# Learned estimates of DFT results for materials that may not exist

formula & space group & functional & efficiency of an ideal solar cell 0.5 μm thick by direct absorption [%] \\
\hline
TiSmO$_2$N & Pmc2$_1$, orthorhombic & ML-r²SCAN shifted to the HSE06 gap & 5 \\
PtZnRb$_2$Cl$_6$ & I4/mmm, tetragonal & ML-r²SCAN+rVV10 shifted to the HSE06 gap & 4 \\
Ga$_2$K$_7$B$_3$O$_{13}$ & R$\bar{3}$c, rhombohedral & ML-r²SCAN shifted to the HSE06 gap & 0 \\
V$_2$AmYO$_8$ & I$\bar{4}$m2, tetragonal & ML-r²SCAN shifted to the HSE06 gap & 3 \\
BaMnC$_2$O$_6$ & P$\bar{1}$, triclinic & ML-r²SCAN+U shifted to the HSE06 gap & 0 \\
AuPb$_2$Cu$_3$V$_4$MgO$_{14}$ & C2, monoclinic & ML-r²SCAN+U shifted to the HSE06 gap & 9 \\
RbRhS$_2$O$_8$ & C2/m, monoclinic & ML-r²SCAN shifted to the HSE06 gap & 0 \\
PbLi$_2$K$_2$O$_4$ & C2/m, monoclinic & ML-r²SCAN shifted to the HSE06 gap & 2 \\